* La3Mn2CuSi3Ni4 [P1]: ML-r²SCAN 400–700 nm absorption cross section per volume of a sphere in water in the small-particle limit 16 μm²/μm³
* Cu14ZnSi [Amm2]: ML-r²SCAN ε_2 at 1.5 eV excluding the intraband (Drude) term 15
* Li₃Y₃TiS₈ [R-3m, rhombohedral]: ML-r²SCAN + SOC r2SCAN+SOC band gap 1.4 eV
* Ti₂Al₃Ga₁₄Co₁₄Ge₈ [Cmcm, orthorhombic]: ML-r²SCAN real part of the dielectric function at 633 nm 5
* K₂Cd(SO₄)₂ [R-3m, rhombohedral]: ML-r²SCAN ab-plane hole mass 3 m0
* Cu16Hg8Sn7VSe8S24 [Cm]: ML-r²SCAN+rVV10 saturation magnetic polarisation J_s 0.01 T
* ordered Hf₀.₇₅Zr₀.₂₅O₂ [P1, triclinic], F_{O}: ML-HSE06 (remark: further charges may be stable) charge-state transition level (+/0) under the CBM 0.6 eV
* Y₈Al₄Se₃S [R-3m, rhombohedral]: ML-r²SCAN+rVV10 reflectivity (633 nm) 47 %
* YIrSb [I41md]: ML-r²SCAN+rVV10 reflectivity (550 nm) 45 %
* Sc2Au6Mg [C2/m]: ML-r²SCAN ε_2 at 0.5 eV excluding the intraband (Drude) term 55
* Y2GeB2O8 [Pbcn]: ML-r²SCAN vibrational Helmholtz energy A_vib at 298 K 74 meV/atom
* CsU₂AlSe₄O₂₀ [P-3m1, trigonal]: ML-HSE06 predicted band gap with SOC 4.1 eV
* Ta₂W₃Mo₂ [R-3m, rhombohedral]: ML-r²SCAN 700–1350 nm absorption cross section per volume of a sphere in water in the small-particle limit 4.0 μm²/μm³
* Ca2PtGe [P21/m]: ML-r²SCAN r.m.s. Fermi speed 4.3 ×10⁵ m/s
* Si₃Te₃Mo₂S₈ [P6₁, hexagonal]: ML-r²SCAN+rVV10 E 34 GPa
* BaCr₂Bi₂O [P4/mmm, tetragonal]: ML-r²SCAN+rVV10 Debye temperature 230 K
* MgV₃BrCl₉ [P1, triclinic]: ML-r²SCAN+U+rVV10 E_form (SOC) -1.6 eV atom⁻¹
* LaPt2Al [P63/mmc]: ML-r²SCAN ε_2 at 0.75 eV excluding the intraband (Drude) term 48
* Be₄OsPt₃ [P4/mmm, tetragonal]: ML-r²SCAN ε_2 at 0.75 eV excluding the intraband (Drude) term 43
* ZnGa₂Mo₂F₁₄ [R-3, rhombohedral]: ML-r²SCAN+U shifted to the HSE06 gap η_max of an ideal 0.5 μm thick solar cell (direct transitions only) 0 %
* RhPt₃Si₄ [Pm, monoclinic]: ML-r²SCAN maximum Drude plasma frequency 4.7 eV
* SrYSb [C2/m, monoclinic]: ML-r²SCAN+rVV10 electronic density of states at the Fermi level N(E_F) 0.47 per eV per atom
* cubic Ba₃SnO (110)/cubic Ge (100): ML-r²SCAN+rVV10 minimum atom–atom distance between film and substrate 2.8 angstrom
* MgSnGe [Pnma, orthorhombic], (100) surface: ML-r²SCAN isotropic part of the surface stress tensor (positive for tension) 0.5 N/m